According to ML-r²SCAN+rVV10, Sr2EuTe3 (P-3m1) has a predicted band gap of 0.29 eV.
At the ML-r2SCAN level, SrTeGa2 (R-3m) shows a predicted band gap of 0.00 eV.